Estimated by a model fitted to DFT

[surrogate HSE06] HfSiO₄ (I4₁/amd, no. 141), magnesium–fluorine defect pair (MgSi–FO): binding energy (positive if they attract) (between neutral defects) = 6.35 eV
[ML-HSE06] gallium nitride GaN, rhenium–vacancy pair moving on the gallium sublattice, charge state +1: migration barrier = 3.06 eV
[ML-predicted HSE06] zinc-blende AlAs (F-43m), vacancy of Al next to interstitial O: binding energy (positive if they attract) (Fermi level at the valence band's top) = 0.96 eV
[estimated r²SCAN] Ga2O3 (C2/m), W migration by the interstitial mechanism, β-phase, charge +1: migration barrier = 0.94 eV
[estimated HSE06] c-BN, manganese–hydrogen defect pair (Mnᵢ–Hᵢ): binding energy (positive if they attract) (between neutral defects) = 2.98 eV
[estimated HSE06] rhombohedral perovskite AlLaO₃, silicon–scandium defect pair (SiLa–ScLa): binding energy (positive if they attract) (Sc_La(0) + Si_La(+2) → Sc_La–Si_La(+2)) = 0.27 eV
[estimated HSE06] hexagonal La₂O₃, nitrogen–sodium defect pair (Nᵢ–Na_La): binding energy (positive if they attract) (Fermi level at the conduction band's bottom) = -0.06 eV
[ML-HSE06] zinc selenide ZnSe, nickel–chlorine defect pair (Niᵢ–Cl_Se): binding energy (positive if they attract) (Fermi level at the conduction band's bottom) = 0.17 eV
[ML-estimated HSE06] tetragonal ZrO₂, carbon hopping between interstitial positions, charge state 0: migration barrier = 1.83 eV
[ML-HSE06] α-quartz SiO₂, hydrogen–niobium defect pair (Hᵢ–Nb_Si): binding energy (positive if they attract) (Nb_Si(0) + H_i(0) → Nb_Si–H_i(0)) = 2.48 eV
[estimated r²SCAN] aluminum nitride AlN, chlorine–vacancy pair moving on the nitrogen sublattice, charge state +1: migration barrier = 4.91 eV
[surrogate r²SCAN] Ag, fluorine hopping between interstitial positions: migration barrier = 0.32 eV